crystal & space group & system & functional & remark & result \\
\hline
La2Y2Al3Ga10Pt3 & P4/mmm & - & ML-DFT (r2SCAN) & - & intraband plasma frequency 3.84 eV \\
interface between Ni and O-terminated diamond(110) & - & - & ML-DFT (r2SCAN) & - & interfacial energy σ 1.48 J/m² \\
AuAl2 on GaN(10-10) & - & - & ML-r²SCAN with HSE06 band edges & this method failed a lab check & φBn 0.84 eV \\
Ni3O4 & Cmmm & (201) surface & ML-r²SCAN+U & - & E_vac − E_VBM 6.05 eV \\
K3Fe4CrS9 & #218 & - & ML-r²SCAN+rVV10 & - & formation energy -0.90 eV/atom \\
Co3AmGe3 & #161 & - & ML-DFT (r2SCAN) & - & shear modulus μ 62 GPa \\
MnCo3Ir12 & #165 & - & ML-DFT (r2SCAN) & - & compression modulus 312 GPa \\
Cs2RbBi & #194 & - & ML-r²SCAN+rVV10 & without LO-TO splitting & top zone-centre optical mode 105 cm⁻¹ \\